Estimated by a model fitted to DFT

surrogate r2SCAN+rVV10 predicts that InTe (111)/SiC (110) [F-43m] (remark: this method failed a lab check: work of separation) has a separation work of 1.8 J m-2.

surrogate r2SCAN+rVV10 predicts that Co2B (211)/Bi (01-12) has a separation work of 2.2 J m-2.

surrogate r2SCAN+rVV10 predicts that Nb3Au (100)/CsPbCl3 (100) (remark: this method failed a lab check: work of separation) has a separation work of 1.6 J m-2.

surrogate r2SCAN+rVV10 predicts that FePt (001)/PbS (100) (remark: this method failed a lab check: work of separation) has a separation work of 2.3 J m-2.

surrogate r2SCAN+rVV10 predicts that Fd-3m MgSc2S4(110) on R-3m B6P(10-11) has a separation work of 1.2 J m-2.

surrogate r2SCAN+rVV10 gives Ti3AlC (111)/Mg2GeO4 (111) (remark: this method failed a lab check: work of separation) a separation work of 3.7 J m-2.

surrogate r2SCAN+rVV10 gives HfIr3 (111)/YPt2 (111) a separation work of 4.3 J m-2.

surrogate r2SCAN+rVV10 gives P-421c Pd4S(100) on Fm-3m ZrO2(110) (remark: this method failed a lab check: work of separation) a separation work of 1.6 J m-2.

surrogate r2SCAN+rVV10 gives the Ag (001)/NbSi2 (0001) interface (remark: this method has passed no lab check, and failed one on pairs that react) an ideal work of separation (W_sep) of 2.3 J m-2.

surrogate r2SCAN+rVV10 predicts that TiAl (101)/YGe (001) has a separation work of 2.2 J m-2.

surrogate r2SCAN+rVV10 predicts that TiO (201)/V3B2 (201) has a separation work of 3.3 J m-2.

surrogate r2SCAN+rVV10 gives R-3 Mo3Te4(10-11) on C2/c BiVO4(010) (remark: this method failed a lab check: work of separation) a separation work of 0.6 J m-2.

surrogate r2SCAN+rVV10 predicts that Pm-3m SrTl(111) on R-3m Y2C(0001) has a separation work of 1.7 J m-2.

surrogate r2SCAN+rVV10 gives VN (100)/Nb2GaC (10-10) a separation work of 1.9 J m-2.

surrogate r2SCAN+rVV10 gives BaPd (111)/Ta3N5 (001) (remark: this method failed a lab check: work of separation) a separation work of 2 J m-2.

surrogate r2SCAN+rVV10 gives hexagonal C (0001)/Mg3Sb2 (10-11) (remark: this method failed a lab check: work of separation) a separation work of 0.3 J m-2.

surrogate r2SCAN+rVV10 gives Ag2SeO4 (001)/Al4CO4 (110) a separation work of 1.1 J m-2.

surrogate r2SCAN+rVV10 predicts that Ni3N (11-21)/Ni2Ge (100) has a separation work of 3.2 J m-2.

surrogate r2SCAN+rVV10 gives the Pt (111)/Sn-terminated Ti2SnC (0001) interface (remark: this method has passed no lab check, and failed one on pairs that react) an ideal work of separation (W_sep) of 3.5 J m-2.

surrogate r2SCAN+rVV10 gives P63/mmc Ti3AlC2(0001) on I4/mmm MoSi2(101) a separation work of 4.2 J m-2.

surrogate r2SCAN+rVV10 gives W2B (101)/TiO2 (110) [P42/mnm] (remark: this method failed a lab check: work of separation) a separation work of 2.1 J m-2.

surrogate r2SCAN+rVV10 predicts that the Rh (111)/ZrC (110) interface (remark: this method has passed no lab check, and failed one on pairs that react) has an ideal work of separation (W_sep) of 5 J m-2.

surrogate r2SCAN+rVV10 gives Fm-3m Ag(100) on R-3m Sb2Te3(0001) (remark: this method failed a lab check: work of separation) a separation work of 0.9 J m-2.

surrogate r2SCAN+rVV10 gives NdScO3 (001)/cubic CdS (110) a separation work of 1.2 J m-2.